Values estimated by a neural network for real and hypothetical materials (not simulated directly).

crystal	functional	remark	φ_Bn [eV]
ScB2/InGaP2(110) stack	ML-r²SCAN with HSE06 band edges	this method failed a lab check	0.78
Y3Au2/In2AsP(001) stack	ML-r²SCAN with HSE06 band edges	this method failed a lab check	-0.29
Y2Au on Cd2SeTe(001)	ML-r²SCAN with HSE06 band edges	this method failed a lab check	-0.31
ZrNi3/ZnS(001) stack	ML-r²SCAN with HSE06 band edges	this method failed a lab check	1.01
HfNi2Si2/Si(111) stack	ML-r²SCAN with HSE06 band edges	this method failed a lab check	0.52
BeAu/Si(111) stack	ML-r²SCAN with HSE06 band edges	this method failed a lab check	0.70
Zr2Ga/BeTe(110) stack	ML-r²SCAN with HSE06 band edges	this method failed a lab check	1.43
Pd2B on BeTe(001)	ML-r²SCAN with HSE06 band edges	this method failed a lab check	1.79
HfAl3/diamond(001) stack	ML-r²SCAN with HSE06 band edges	this method failed a lab check	4.14
Mg2La on F-terminated diamond(001)	ML-r²SCAN with HSE06 band edges	this method failed a lab check	0.40
NbAu2/Cd2SeTe(001) stack	ML-r²SCAN with HSE06 band edges	this method failed a lab check	0.10
ScIr/O-terminated diamond(111) stack	ML-r²SCAN with HSE06 band edges	this method failed a lab check	4.28